ML estimates for real and hypothetical materials (not simulated directly)

Formula & Space group & Case & Method & Remark & Result \\
\hline
TiCoC & P$\bar{6}$2m & - & ML-r²SCAN & - & magnitude of the spin polarization at the Fermi level 1.1 % \\
BiPbSbO$_6$ & P222 & - & ML-r2SCAN shifted to the HSE06 gap & - & refractive index at 589 nm 2.42 \\
La$_2$DyAl$_3$Ge$_2$O$_5$ & P$\bar{1}$ & - & ML-r²SCAN & 4f levels left out & estimated dE_g/d ln V -0.33 eV \\
Y$_2$Cu$_3$Zn & Fmmm & - & ML-r²SCAN & - & magnetization 0.032 T \\
HfRuAl & P$\bar{6}$2m & - & ML-DFT-LDA & - & elastic modulus 202 GPa \\
Ba3MgH8 & Cc & at 300 K & ML-r²SCAN & - & median phonon mean free path for heat conduction 59 nm \\
NbNi2Au & I-4m2 & - & ML-r²SCAN & - & volume-normalized absorption cross section of a small nanosphere in water (700–1350 nm) 3.44 μm²/μm³ \\
Ba$_2$Se$_3$ & I4$_1$md & - & ML-HSE & - & refractive index anisotropy (Δn) 0.255 \\
C$_7$H$_5$Br$_2$NO & P2$_1$2$_1$2$_1$ & - & ML-r²SCAN & - & hole polaron coupling constant (Froehlich alpha) 4.7 \\
amorphous Sn71Ta29 oxide & - & - & ML-r2SCAN with HSE06's shift & a learned potential made the glass; this method failed a lab check & refractive index at 633 nm 2.068 \\
bcc Li (100)/rhombohedral Bi$_2$Te$_2$S (0001) junction & - & - & ML-r2SCAN+rVV10 & - & minimum atom–atom distance between film and substrate 2.61 angstrom \\
C8H11N4AgO8 & P-1 & - & ML-r2SCAN+rVV10 & - & estimated hydrostatic deformation potential of the lowest direct gap (dE/d ln V) 1.12 eV \\
a-(In$_2$O$_3$)$_{0.299}$(WO$_3$)$_{0.408}$(SnO$_2$)$_{0.231}$(Ga$_2$O$_3$)$_{0.061}$ & - & - & ML-r2SCAN with HSE06's shift & a learned potential made the glass; this method failed a lab check & refractive index at 633 nm 2.021 \\
Na$_2$HfO$_3$(SeO$_3$) & P2$_1$3 & - & ML-r²SCAN & - & elastic constant C$_{44}$ 28.5 GPa \\
Rb3HgH5 & I4/mcm & - & ML-r²SCAN & - & hole effective mass along the c axis 0.92 mₑ \\
Gd$_7$In$_8$Si$_{14}$B$_2$Ir$_2$ & P321 & - & ML-r²SCAN & - & DOS(E$_F$) (with SOC) 0.248 per eV per atom \\
Rb$_2$BePH & P2$_1$/m & - & ML-r²SCAN & - & r²SCAN energy gap without spin-orbit interaction 2.49 eV \\
Y$_6$Cu$_6$O$_{17}$ & P$\bar{4}$m2 & - & ML-r²SCAN & - & elastic constant C$_{11}$ 252 GPa \\
ThFe$_3$Ge$_4$ & P$\bar{3}$m1 & - & ML-r²SCAN & - & √⟨v_F²⟩ 2.56 ×10⁵ m/s \\
cubic Bi$_4$Si$_3$O$_{12}$ (110)/fcc Cu (100) junction & - & - & ML-r2SCAN+rVV10 & - & minimum atom–atom distance between film and substrate 1.93 angstrom \\
CuMgP$_4$O$_{12}$ & P$\bar{1}$ & - & ML-r²SCAN & - & elastic constant C$_{44}$ 45.0 GPa \\
Ta6W5Ga & Immm & - & ML-r²SCAN & - & interband contribution to ε$_2$ at 5 eV 18.0 \\
Sr$_3$Mn$_2$Ga$_2$PtAu$_{14}$ & Cmcm & - & ML-r²SCAN & - & v$_l$ 3.17 km/s \\
LaCo$_2$InO$_4$ & P$\bar{3}$m1 & - & ML-r²SCAN & - & elastic constant C$_{33}$ 168 GPa \\